Rough figures, taken from calculations and perturbed at random

| compound | case | functional | result |
|---|---|---|---|
| θ-Al2O3 | Si in place of one Al atom paired with a Si atom occupying an Al site | approximate HSE06 | binding energy with the Fermi level at mid-gap -0.7 eV |
| 4H-SiC | nearest-neighbour configuration of substitutional Ga on the Si site and an empty C lattice site | approximate HSE06 | fixed-charge binding energy (q = 0) 1.62 eV |
| baddeleyite-type HfO2 | complex of a single Sr atom replacing Hf and Ti occupying one Hf site at nearest-neighbour separation | approximate HSE06 | binding energy with the Fermi level at mid-gap 0.15 eV |